These calculated values have been blurred a little, so none is exact.

The value we adopt for the approximate r²SCAN E_mig within the (0 0 1) plane of Mo migration by the interstitial mechanism in La2O3 (P-3m1, hexagonal, charge +6) is about 1.01 eV.
We report the approximate r²SCAN pairing energy for V_Hf′′ + H_i• -> (V_Hf-H_i)′ (energy cost of separating the pair) for the H_i–V_Hf pair in monoclinic HfZrO4 (Pc, ordered alloy) (remark: v_Hf can rearrange into a lower defect) as 1.82 eV.
Using approximate r²SCAN, we find that the activation barrier for migration along the (0 0 1) plane (upper bound) for Ar diffusing interstitially in ordered crystalline InGaZnO4 (P2/m, neutral) is about 1.13 eV.
Approximate r2SCAN+rVV10 puts the ideal work of separation (W_sep) for cubic RuS2(100) with an orthorhombic Pd3Te2(010) overlayer (remark: this method failed a lab check: work of separation) at about 1.3 J/m2.
Q: What is the approximate dielectric-dependent hybrid + spin-orbit coupling conduction band offset Ec(second layer) − Ec(first layer) for the Sr0.5Pb0.5Zr0.75Ti0.25O3/PbSn0.5Ti0.5O3 heterojunction, coherently strained to (001)-oriented PbSn0.5Ti0.5O3 (remark: this method failed a lab check: barrier for electrons)? A: -0.27 eV.
With approximate HSE, the pairing energy for C_i× + H_i′ -> (C_i-H_i)′ (energy cost of separating the pair) for the H_i–C_i pair in Si is 1.94 eV.
The table lists the approximate HSE pairing energy for neutral pair from neutral constituents (energy cost of separating the pair) for the H_i–N_O pair in cuprite Cu2O as 1.5 eV.
The short answer is that the approximate HSE06 + spin-orbit coupling conduction band offset Ec(second layer) − Ec(first layer) for the Zn0.25Cd0.5625Mg0.1875Se/MgSe heterojunction, coherently strained to (001)-oriented InP is about 1.08 eV.
For the Pd(Cd) alloy at 650 K, approximate r²SCAN gives the free energy of solute segregation to grain boundaries as about -0.30 eV.
For P_Si at the a-Ti0.33(Si,Ge)0.67/Si0.5Ge0.5 contact (sample 4, plane 1, site 2, neighbors: 2 Ti, 2 Ge, 2 Si), we find the approximate r2SCAN (VASP, relaxed) segregation energy relative to the bulk to be -0.79 eV.
We consider B migration by the vacancy mechanism in TiC (Fm-3m, rock-salt, on C's site, paired with a vacancy of C), for which the approximate r²SCAN highest saddle-point energy for solute jumps is about 2.02 eV.
